Learned estimates of DFT results (not calculations):

Task: estimate the ML-r2SCAN result for Ba3CaTiO6 (No. 167).
Answer: ab-plane effective electron mass 3.7 m_e

Task: estimate the ML-r2SCAN result for Mg3TaON3 (No. 160).
Answer: ab-plane effective electron mass 0.45 m_e

Q: What does ML-r2SCAN give for Cs2KFeH6 (P-3m1)?
A: The ab-plane effective electron mass is 4.7 m_e.

Q: What does ML-r2SCAN give for Zn2(LaS3)Br (No. 167)?
A: The ab-plane effective electron mass is 0.72 m_e.

Q: What does ML-r2SCAN give for Hg5Ta4O15 (No. 164)?
A: The ab-plane effective electron mass is 0.36 m_e.

Task: estimate the ML-r2SCAN+rVV10 result for LiHoThSeS3 (No. 166).
Answer: ab-plane effective electron mass 0.64 m_e

Task: estimate the ML-r2SCAN result for Na2CaSi (P63/mmc).
Answer: ab-plane effective electron mass 0.234 m_e

Task: estimate the ML-r2SCAN result for Rb3SiF7 (No. 127).
Answer: ab-plane effective electron mass 0.53 m_e

Q: What does ML-r2SCAN give for AuZrF6 (No. 139)?
A: The ab-plane effective electron mass is 1.36 m_e.

Task: estimate the ML-r2SCAN result for MgZnSi2As4 (No. 82).
Answer: ab-plane effective electron mass 0.31 m_e

Q: What does ML-r2SCAN+rVV10 give for Sb3NS3 (P63/m)?
A: The ab-plane effective electron mass is 0.76 m_e.

Task: estimate the ML-r2SCAN result for BaPd4O8 (R-3m).
Answer: ab-plane effective electron mass 4.2 m_e

Task: estimate the ML-r2SCAN+rVV10 result for Ag2InAlTe4 (No. 82).
Answer: ab-plane effective electron mass 0.119 m_e

Task: estimate the ML-r2SCAN result for BaMg2As2 (I4/mmm).
Answer: ab-plane effective electron mass 0.31 m_e

Q: What does ML-r2SCAN+rVV10 give for Cs3Rb(SeO3)2 (No. 164)?
A: The ab-plane effective electron mass is 1.97 m_e.

Q: What does ML-r2SCAN+rVV10 give for Cs2PdI4 (No. 123)?
A: The ab-plane effective electron mass is 0.66 m_e.